ML-r2SCAN meta-GGA gives Ga3 Yb1 [Pm-3m] an E_f of -0.47 eV per atom. ML-r²SCAN+rVV10 predicts that Ge2 S3 Sn1 [Pmn2_1] has an E_f of -0.32 eV per atom. ML-r²SCAN+D4 predicts that Bi2YSe3 [P-3m1] has an E_f of -0.97 eV per atom. ML-r²SCAN+rVV10 predicts that Br8 Ga2 Mg3 [P-31m] has an E_f of -1.33 eV per atom.